{"compound": "Sn", "space_group": "I4_1/amd, No. 141", "system": "dilute Mo impurity", "method": "ML-DFT (r2SCAN)", "enthalpy of solution from the pure element [eV]": 2.2}
{"compound": "Ir", "space_group": "Fm-3m, No. 225", "system": "dilute Ag impurity", "method": "ML-DFT (r2SCAN)", "enthalpy of solution from the pure element [eV]": 1.6}
{"compound": "Pd", "space_group": "Fm-3m", "system": "dilute Cu solute", "method": "ML-DFT (r2SCAN)", "enthalpy of solution from the pure element [eV]": -0.2}
{"compound": "Rh", "space_group": "Fm-3m", "system": "dilute Ti solute", "method": "ML-DFT (r2SCAN)", "enthalpy of solution from the pure element [eV]": -2.7}
{"compound": "Al", "space_group": "Fm-3m, No. 225", "system": "dilute Mn impurity", "method": "ML-DFT (r2SCAN)", "enthalpy of solution from the pure element [eV]": -0.6}
{"compound": "Mn", "space_group": "P4_132, No. 213", "system": "dilute Te impurity", "method": "ML-DFT (r2SCAN)", "enthalpy of solution from the pure element [eV]": 0.3}
{"compound": "Bi", "space_group": "R-3m", "system": "dilute Mn solute", "method": "ML-r2SCAN+rVV10", "enthalpy of solution from the pure element [eV]": 1.0}
{"compound": "Ru", "space_group": "P6_3/mmc, No. 194", "system": "dilute Ni impurity", "method": "ML-DFT (r2SCAN)", "enthalpy of solution from the pure element [eV]": 0.5}
{"compound": "Hf", "space_group": "P6_3/mmc, No. 194", "system": "dilute Bi impurity", "method": "ML-DFT (r2SCAN)", "enthalpy of solution from the pure element [eV]": -0.2}
{"compound": "Ti", "space_group": "P6_3/mmc, No. 194", "system": "dilute Ru impurity", "method": "ML-DFT (r2SCAN)", "enthalpy of solution from the pure element [eV]": -0.2}
{"compound": "α-Cr", "system": "dilute Ru impurity", "method": "ML-DFT (r2SCAN)", "enthalpy of solution from the pure element [eV]": 0.4}
{"compound": "Co", "space_group": "P4132", "system": "dilute Pd solute", "method": "ML-DFT (r2SCAN)", "enthalpy of solution from the pure element [eV]": 0.3}
{"compound": "Ag", "space_group": "Fm-3m", "system": "dilute P solute", "method": "ML-DFT (r2SCAN)", "enthalpy of solution from the pure element [eV]": 0.8}